Machine-learning estimates for possibly hypothetical materials:

Q: What does ML-r2SCAN meta-GGA give for the (100) surface of monoclinic IrTl$_2$SbS$_4$ (No. 11)?
A: The surface energy σ is 0.18 J/m2.

Task: estimate the ML-r2SCAN meta-GGA result for a solid solution of technetium in cobalt at a temperature of 750 K.
Answer: ΔG$_{seg}$ (bulk → GB) -0.24 eV

Task: estimate the ML-r2SCAN meta-GGA result for a solid solution of phosphorus in aluminum at a temperature of 400 K.
Answer: ΔG$_{seg}$ (bulk → GB) -0.63 eV

Q: What does ML-r2SCAN meta-GGA give for the (0001) surface of rhombohedral AgCd$_2$Zn$_3$YO$_7$ (No. 166)?
A: The surface energy σ is 0.99 J/m2.